Estimates, from a fitted model

For each compound: ML-estimated electron affinity χ [eV]; ML-estimated shear modulus [gigapascals]
GeK2O4 1.0 16.7
AlCa2H6TeF3 1.5 21.2
Zr0.515Hf0.515Se2 5.0 23.3
Zn1.7Sn0.3N2 3.9 73
Nd4S22Y11 4.3 34.5
C4K2N4PtS4 2.7 7.6
Hg1.39Ge0.61N2 (space group P6_3mc) 4.9 42.3
N0.44Si0.56 2.5 115
P0.1993Sn0.7973Te 4.2 19.0
Zn1.65Sn0.35N2 3.9 73
B0.6Fe1.4O3 4.4 81
BaFe2SnS4 3.7 23.5
Ba5Ag2GePdO10 2.3 35.8
H8AuC2O2BrN4 3.8 6.7
Zn1.02Sn0.98N2 4.7 71
F 4.4 3.52